Task: estimate the ML-HSE06 with spin–orbit coupling result for the GaSb–InxAl1−xSb (x = 0.0625) heterointerface, strained to GaAs0.1Sb0.9 (110) (remark: this method failed a lab check).
Answer: valence band offset of GaSb with respect to In0.0625Al0.9375Sb 0.3 eV

Q: What does ML-HSE give for Al on Zn's site in Mg3ZnO4 (Pmmm) (remark: further charges may be stable)?
A: The trap level Et − Ev (0/+) is 4.9 eV.

Q: What does ML-r²SCAN give for amorphous Al24.3Si10.1Ti3O62.6 (remark: a learned potential made the glass)?
A: The estimated band gap including tail states is 3.2 eV.

Task: estimate the ML-GGA-PBEsol result for RuB (Pnma, #62).
Answer: ρ(300 K) 22 μΩ·cm

Task: estimate the ML-r2SCAN+rVV10 result for amorphous Hf27.2Si4.7Al1.7O66.4 (remark: a learned potential made the glass).
Answer: mass density ρm 8.2 g/cm^3

Q: What does ML-r²SCAN give for Rh2MnSi (P4/mmm)?
A: The estimated band-gap energy is 0.0 eV.

Q: What does ML-r²SCAN give for FeCoLi4S4 (Pm, #6)?
A: The electronic part of the relative permittivity at the r²SCAN level is 6.1.

Task: estimate the ML-HSE result for a S dopant on a F site (S_F) in Mg2BO3F (Pnma, #62) (remark: further charges may be stable).
Answer: trap level Et − Ev (0/+) 2.0 eV